{"compound": "PdCoO₂(01-12)/LaSF(101) interface, fit 3", "method": "ML-r2SCAN+rVV10", "remark": "this method failed a lab check", "work of separation per unit area [J/m²]": 1.18}
{"compound": "Na₄SiGe₃S₃O", "space_group": "P-1, no. 2", "method": "ML-r2SCAN meta-GGA", "high-frequency dielectric constant ε_∞": 5.99}